β-wolfram, dilute Mg dopant by ML-r²SCAN → heat of solution from its element 1.41 eV
nickel [#225], dilute Pd dopant by ML-r²SCAN → heat of solution from its element 0.34 eV
fcc gold, dilute Ge dopant by ML-r²SCAN → heat of solution from its element 0.65 eV
indium metal [#139], dilute Ge dopant by ML-r²SCAN → heat of solution from its element 0.75 eV
Ta [Im-3m], dilute Cu solute by ML-r²SCAN → heat of solution from its element 0.69 eV
bcc vanadium metal, dilute Ti dopant by ML-r²SCAN → heat of solution from its element 0.38 eV
Sn [Fd-3m], dilute Mo solute by ML-r²SCAN → heat of solution from its element 3.20 eV
Ti [Fm-3m], dilute Rh solute by ML-r²SCAN → heat of solution from its element -1.47 eV
carbon [#194], dilute Sb dopant by ML-r2SCAN+rVV10 → heat of solution from its element 7.29 eV